Rough figures, taken from calculations and perturbed at random.

When the germanium–vacancy pair moving on the molybdenum sublattice in Mo is treated with approximate r2SCAN meta-GGA, the diffusion activation energy Q is 4.15 eV.
The approximate r2SCAN meta-GGA functional places the diffusion activation energy Q for the vanadium–vacancy pair moving on the tantalum sublattice in bcc Ta (Im-3m) at 3.79 eV.
For the diffusion activation energy Q of the palladium–vacancy pair moving on the niobium sublattice in Nb, approximate r2SCAN meta-GGA yields about 3.55 eV.
In approximate r2SCAN meta-GGA, the diffusion activation energy Q associated with the cobalt–vacancy pair moving on the tungsten sublattice in W is about 5.61 eV.
The approximate r2SCAN meta-GGA result for the diffusion activation energy Q of the nickel–vacancy pair moving on the tantalum sublattice in bcc Ta (Im-3m) is about 3.94 eV.
Entry for the titanium–vacancy pair moving on the platinum sublattice in Pt (remark: The lowest form has the vacancy as far from the guest as the definition allows, so they may repel, and be kept together only by the definition): approximate r2SCAN meta-GGA diffusion activation energy Q = about 2.11 eV.
In approximate r2SCAN meta-GGA, the diffusion activation energy Q associated with the silver–vacancy pair moving on the titanium sublattice in hcp Ti (P63/mmc) is about 3.54 eV.
If you need the diffusion activation energy Q for the titanium–vacancy pair moving on the gold sublattice in Au, approximate r2SCAN meta-GGA gives about 1.1 eV.
The approximate r2SCAN meta-GGA value of the diffusion activation energy Q for the nickel–vacancy pair moving on the rhodium sublattice in Rh is about 3.3 eV.
The entry for the germanium–vacancy pair moving on the platinum sublattice in Pt records the approximate r2SCAN meta-GGA diffusion activation energy Q as about 1.0 eV.
As for the tantalum–vacancy pair moving on the titanium sublattice in hcp Ti (P63/mmc), the diffusion activation energy Q with approximate r2SCAN meta-GGA comes out at 2.44 eV.
When the germanium–vacancy pair moving on the platinum sublattice in Pt is treated with approximate r2SCAN meta-GGA, the diffusion activation energy Q is about 0.7 eV.
Modelling the manganese–vacancy pair moving on the cobalt sublattice in hcp Co (P63/mmc) with approximate r2SCAN meta-GGA, one finds that the diffusion activation energy Q is about 2.6 eV.
Based on approximate r2SCAN meta-GGA, the diffusion activation energy Q for the manganese–vacancy pair moving on the molybdenum sublattice in Mo is estimated at 4.28 eV.
As for the germanium–vacancy pair moving on the rhodium sublattice in Rh, the diffusion activation energy Q with approximate r2SCAN meta-GGA comes out at 2.94 eV.
For Ge migration by the vacancy mechanism in Ta (Im-3m, bcc, on Ta's site, paired with a vacancy of Ta), the diffusion activation energy Q at the approximate r2SCAN meta-GGA level of theory is about 3.9 eV.
Estimated diffusion activation energy Q for Cr migration by the vacancy mechanism in Mo (Im-3m, bcc, on Mo's site, paired with a vacancy of Mo) (approximate r2SCAN meta-GGA): 4.59 eV.
